Q: What does ML-r2SCAN+rVV10 give for CsCl-type YAg(111) deposited on S(10-10) (P3_121), lattice match 2?
A: The shortest distance across is 2.54 Å.

Q: What does ML-r2SCAN+rVV10 give for Mg3Si2Se6 (space group P-31c, trigonal)?
A: The Debye temperature is 303 K.

Q: What does ML-r2SCAN shifted to the HSE06 gap give for Au(BF4)F (space group P4/n)?
A: The direct absorption at 589 nm is 0.0 per μm.

Q: What does ML-r2SCAN shifted to the HSE06 gap give for AgCS2 (space group P2_1, monoclinic)?
A: The onset of direct absorption at 1 per μm is 2.42 eV.